# Predictions of a model fitted to DFT for known or invented materials

Calculations on bilayer NiPS3 with ML-r²SCAN+rVV10 (remark: this method failed a lab check) yield a W_sep of 0.276 J/m^2.
Calculations on amorphous strontium zirconium oxide (Zr/(Sr+Zr) = 0.43) with ML-r²SCAN+rVV10 (remark: a learned potential made the glass) yield a formation energy per atom of -3.41 eV/atom.
Calculations on ML WSe2 with a Hf0.7P0.3O2.15 overlayer with ML-r²SCAN with hybrid band edges (remark: a learned potential made the glass; this method failed a lab check) yield a conduction band discontinuity (Hf0.7P0.3O2.15 relative to WSe2) of 1.66 eV.
With ML-r²SCAN with hybrid band edges, we obtain for GaN with a B0.8Sc0.2O1.5 overlayer (remark: a learned potential made the glass; this method failed a lab check) a conduction band discontinuity (B0.8Sc0.2O1.5 relative to GaN) of 3.94 eV.
With ML-r²SCAN+rVV10 with HSE06 band edges, we obtain for a Zr dopant on a Ga site (Zr_Ga) in CsGaSe2 [I-42d] (under the most favorable growth conditions for the defect) (remark: further charges may be stable) a midgap formation energy of 0.87 eV.
Calculations on V on a 3C-SiC (001) substrate with ML-DFT (r2SCAN) yield an interfacial energy γ of 1.16 J/m^2.
Calculations on Ca13AgIr3PdRh6 [Cmmm] with ML-DFT (r2SCAN) yield an estimated VBM–CBM gap of 0.00 eV.
With ML-r²SCAN with HSE06 band edges, we obtain for a Cr dopant on a Sn site (Cr_Sn) in ordered AgSn0.5Ge0.5S2 [Pmn2_1] (under the most favorable growth conditions for the defect) (remark: further charges may be stable) a midgap formation energy of 1.26 eV.